platinum sulfide PtS [P4_2/m], interstitial H | ML-r2SCAN with HSE06 band edges (remark: further charges may be stable) | (+1/0) thermodynamic transition level above the valence band edge 1.23 eV